Task: estimate the ML-r2SCAN result for a-Si<sub>0.279</sub>C<sub>0.721</sub>:H (32 at.% H, mass density 2.333 g cm⁻³) (remark: a learned potential made the glass).
Answer: dielectric constant κ (static) 8.8

Task: estimate the ML-r2SCAN result for a-Te-Se-Nb (35 at.% Se and 18 at.% Nb, balance Te) (remark: a learned potential made the glass).
Answer: dielectric constant κ (static) 23.0

Q: What does ML-r2SCAN give for amorphous tin silicon tungsten oxide (Si/(Sn+Si+W) = 0.23, W/(Sn+Si+W) = 0.05) (remark: a learned potential made the glass)?
A: The dielectric constant κ (static) is 11.8.

Task: estimate the ML-r2SCAN result for amorphous Ge47S28Te25 (remark: a learned potential made the glass).
Answer: dielectric constant κ (static) 23.5

Task: estimate the ML-r2SCAN result for amorphous Hf55Sc30Si15 oxide (remark: a learned potential made the glass).
Answer: dielectric constant κ (static) 16.5

Q: What does ML-r2SCAN give for a-SiBaON (26.9 at.% Si, 11 at.% Ba, 57.2 at.% O and 5 at.% N) (remark: a learned potential made the glass)?
A: The dielectric constant κ (static) is 8.1.

Q: What does ML-r2SCAN give for amorphous Sb43Hf8S36Se13 (remark: a learned potential made the glass)?
A: The dielectric constant κ (static) is 24.8.

Task: estimate the ML-r2SCAN result for a-P-H-N (27 at.% H and 25 at.% N, balance P, mass density 2.368 g cm⁻³) (remark: a learned potential made the glass).
Answer: dielectric constant κ (static) 10.0

Q: What does ML-r2SCAN give for amorphous aluminum hafnium titanium oxide (Hf/(Al+Hf+Ti) = 0.28, Ti/(Al+Hf+Ti) = 0.11) (remark: a learned potential made the glass)?
A: The dielectric constant κ (static) is 13.3.

Task: estimate the ML-r2SCAN result for a-S-Sn (29 at.% Sn, balance S) (remark: a learned potential made the glass).
Answer: dielectric constant κ (static) 11.7

Q: What does ML-r2SCAN give for amorphous silicon yttrium magnesium oxide (Si<sub>0.77</sub>Y<sub>0.18</sub>Mg<sub>0.05</sub>O<sub>1.86</sub>) (remark: a learned potential made the glass)?
A: The dielectric constant κ (static) is 6.15.

Task: estimate the ML-r2SCAN result for amorphous hafnium silicon aluminum oxide (Si/(Hf+Si+Al) = 0.26, Al/(Hf+Si+Al) = 0.13) (remark: a learned potential made the glass).
Answer: dielectric constant κ (static) 12.6

Task: estimate the ML-r2SCAN result for amorphous Hf65Al24Zr11 oxide (remark: a learned potential made the glass).
Answer: dielectric constant κ (static) 17.4

Task: estimate the ML-r2SCAN result for amorphous aluminum lanthanum germanium boron oxide (La/(Al+La+Ge+B) = 0.35, Ge/(Al+La+Ge+B) = 0.17, B/(Al+La+Ge+B) = 0.04) (remark: a learned potential made the glass).
Answer: dielectric constant κ (static) 13.8

Task: estimate the ML-r2SCAN result for a-AlHfSiON (25.9 at.% Al, 12.7 at.% Hf, 3.8 at.% Si, 28.8 at.% O and 28.8 at.% N) (remark: a learned potential made the glass).
Answer: dielectric constant κ (static) 13.5

Q: What does ML-r2SCAN give for amorphous Sb60Te23Se17 (remark: a learned potential made the glass)?
A: The dielectric constant κ (static) is 41.8.